ML-DFT-r2SCAN gives YSe on 4H-SiC(000-1) an interface energy E_int of 1.5 J m⁻².
ML-r2SCAN+rVV10 gives Sr4Sb2S (I-42d) a formation energy from the elements of -1.6 eV atom⁻¹.
ML-r2SCAN with HSE06 band edges predicts that Si(111) covered by ZrIr3, with Ca segregation (remark: this method failed a lab check) has an n-type Schottky barrier of 0.5 eV.
ML-DFT-r2SCAN gives a neutral Ca vacancy in garnet-type Ca3Ga2Ge3O12 (in the calcium-rich limit) an energy of formation of 11.0 eV.
ML-DFT-r2SCAN gives the AgInAl2(111) surface (P4/mmm) a surface energy σ of 0.6 J m⁻².
an ML model of a learned potential gives a-Se70Si17Ge13 a mass density ρ_m of 3.4 g/cc.
ML-r2SCAN+rVV10 with HSE06 band edges gives P63mc BeO(0001)A on R-3c LaAlO3(10-11), fit 2 a VBM of BeO relative to LaAlO3 of -0.6 eV.
ML-DFT-r2SCAN gives Cu2ZnIn2S5 (Cm) an average electron effective mass of 0.13 mₑ.
an ML model of a learned potential gives amorphous Ga57Ta43 oxide a mass density ρ_m of 5.5 g/cc.
ML-r2SCAN+rVV10 predicts that 1L-ZrNCl contacted by Pb(100) has a work of separation without relaxation of 0.3 J m⁻².
ML-DFT-r2SCAN predicts that a-HfO2-Al2O3-SiO2 (molar ratio 46.9:23.5:29.6) (remark: a learned potential made the glass) has a zero-frequency dielectric constant of 11.
ML-DFT-r2SCAN predicts that Sn in Au at 750 K has a ΔG_seg at grain boundaries of -0.3 eV.
ML-DFT-r2SCAN predicts that BaSr15Ge16O48 (Fm-3m) has a static dielectric constant κ of 23.
ML-r2SCAN+rVV10 gives a neutral S vacancy in MgAl2S4 (magnesium thioaluminate) (Imma) (in the sulfur-rich limit) an energy of formation of 3.7 eV.
ML-DFT-r2SCAN gives a (100) slab of Co2SmSe2(BSe3) (P2_1/c) (remark: 4f levels left out) an ionisation energy of 5.3 eV.
ML-r2SCAN+rVV10 gives Rh(001) on a zircon-type YPO4(100) substrate (remark: this method failed a lab check) a work of separation of 1.0 J m⁻².